Machine-learning estimates for possibly hypothetical materials (not simulated directly)

ML-PBEsol gives the (110) facet of tetragonal Y2TiRh3 (P4/mmm) a workfunction of 3.66 eV.